{"formula": "Mg₂CrCo₃O₈", "sg": "Imma, no. 74", "xc": "ML-r2SCAN+rVV10", "static relative permittivity": 9.3}
{"formula": "CsKBi₂TeO₆", "sg": "P-3m1, no. 164", "xc": "ML-r2SCAN meta-GGA", "static relative permittivity": 15.8}
{"formula": "Zr₂Cu₃SiAs₄O₁₉", "sg": "P3, no. 143", "xc": "ML-r2SCAN meta-GGA", "static relative permittivity": 12.3}
{"formula": "Ca₂CuWO₆", "sg": "I4/m, no. 87", "xc": "ML-r2SCAN and HSE06", "static relative permittivity": 24.7}
{"formula": "MnAlF₅", "sg": "Immm, no. 71", "xc": "ML-r2SCAN+U", "static relative permittivity": 7.0}
{"formula": "Be₅Al₂Sn₃C₂N₂₀", "sg": "P-1, no. 2", "xc": "ML-r2SCAN meta-GGA", "static relative permittivity": 10.4}
{"formula": "Sm₂CuWO₆", "sg": "C2/m, no. 12", "xc": "ML-r2SCAN and HSE06", "static relative permittivity": 19.4}
{"formula": "TbWB₄", "sg": "Pbam, no. 55", "xc": "ML-r2SCAN meta-GGA", "static relative permittivity": 35.0}
{"formula": "CaGa₄O₇", "sg": "C2/c, no. 15", "xc": "ML-r2SCAN meta-GGA", "static relative permittivity": 9.2}
{"formula": "HfMg15Zn21Se38", "sg": "Imm2", "xc": "ML-r2SCAN and r2SCAN+rVV10", "static relative permittivity": 8.3}
{"formula": "NdAc₃Zn₄O₁₀", "sg": "P1, no. 1", "xc": "ML-r2SCAN meta-GGA", "static relative permittivity": 27.4}
{"formula": "Li₃BiMg₂O₆", "sg": "C2/m, no. 12", "xc": "ML-r2SCAN meta-GGA", "static relative permittivity": 16.2}